Values estimated by a neural network:

According to ML-hybrid DFT (HSE06), Sr₃SeS₂ (Immm) has a high-frequency dielectric constant ε∞ of 4.37. At the ML-hybrid DFT (HSE06) level, Na3Ce3PuS8 (R-3m) shows a predicted band-gap energy of 0.87 eV. At the ML-DFT (r2SCAN) level, amorphous Ta59Al29Si12 oxide (remark: a learned potential made the glass) shows a formation energy per atom of -2.98 eV/atom. At the ML-r2SCAN+rVV10 level, amorphous Ti87Co13 oxide (remark: a learned potential made the glass) shows an E-modulus of 121 GPa. According to ML-HSE06 + spin-orbit coupling, the AlₓGa₁₋ₓP (x = 0.5)/AlₓGa₁₋ₓP (x = 0.1875) heterojunction (substrate: GaAs(110)) (remark: this method failed a lab check) has a hole barrier from the first layer into the second layer of -0.19 eV. According to ML-DFT (r2SCAN), the NaAlS₂ (010) surface (Pna2₁) has an ionization potential of 6.03 eV. At the ML-hybrid DFT (HSE06) level, the VRuAs (311) surface (F4̄3m) (from the bulk band edges) shows an ionization potential of 4.58 eV. At the ML-r2SCAN+rVV10 with HSE06 band edges level, a Teᵢ center in PtTeS₄ (C2/m) (remark: further charges may be stable) shows a (+1/0) defect level above the top of the valence band of 0.70 eV. At the ML-r2SCAN with HSE06's shift level, amorphous GeAsSe (atomic ratio Ge:As:Se = 15:21:64) (remark: a learned potential made the glass; this method failed a lab check) shows a predicted Tauc gap of 1.71 eV. According to ML-DFT (r2SCAN), Sr₆ScAlGa₂O₁₂ (R3̄c) has a bulk modulus B of 118 GPa. At the ML-DFT (r2SCAN) level, the PtCu₃V₄O₁₂ (100) surface (Im3̄) shows a workfunction of 5.20 eV. At the ML model of a dielectric-dependent hybrid + spin-orbit coupling level, the KTaO₃/La₀.₅Bi₀.₅Al₀.₅Ga₀.₅O₃ heterojunction (substrate: LaAl₀.₂₅Sc₀.₇₅O₃(001)) (remark: this method failed a lab check) shows an electron barrier from the first layer into the second layer of 0.78 eV. At the ML-r2SCAN with HSE06's shift level, amorphous Bi₁₉.₆Sc₁₈.₄Al₂O₆₀ (remark: a learned potential made the glass; this method failed a lab check) shows a predicted Tauc gap of 3.44 eV. At the ML-hybrid DFT (HSE06) level, a Te_Zn center in Be₂ZnTe₃ (Cc) (remark: further charges may be stable) shows a (+1/0) defect level above the top of the valence band of 0.58 eV. According to ML-r2SCAN+rVV10, orthorhombic SrZnO₂(001) on cubic RuSi(100) (remark: this method failed a lab check) has an ideal work of separation (W_sep) of 1.94 J m⁻². At the ML-RPBE level, the (001) surface of LaCu2Zn (Pmma) shows a ΔE_CH₃* (RPBE) of 0.62 eV. According to ML-DFT (r2SCAN), NbMn₄Zn (F4̄3m) has a shear modulus of 76 GPa. At the ML-hybrid DFT (HSE06) level, amorphous AsSb (atomic ratio As:Sb = 29:71) (remark: a learned potential made the glass) shows a predicted energy gap excluding band tails of 1.25 eV. According to ML-r2SCAN+rVV10, Sr₄Mg₇Sc₁₂Ni (P6̄m2) has a bulk modulus B of 38.6 GPa. At the ML-DFT (r2SCAN) level, the ZrPt₂ (101̄0) surface (P6₃/mmc) shows a surface energy of 1.68 J m⁻². At the ML-r2SCAN+rVV10 with HSE06 band edges level, single-layer PtSe₂ contacted by TiTe₂ (remark: this method failed a lab check) shows a φBn of 0.89 eV. According to ML-r2SCAN, quasi-harmonic to first order, Zn₃SnH (Pm3̄m) has a r2SCAN-calculated average linear thermal expansivity at T = 300 K of 24.6 10⁻⁶/K. According to ML-DFT (r2SCAN), RbTa3Mn3CdO12 (Amm2) has a shear modulus of 76 GPa. According to ML-HSE06 with spin-orbit coupling where it matters, over all directions, SrCN₂ (strontium carbodiimide) (R3̄m) has an electron band mass of 0.56 m₀.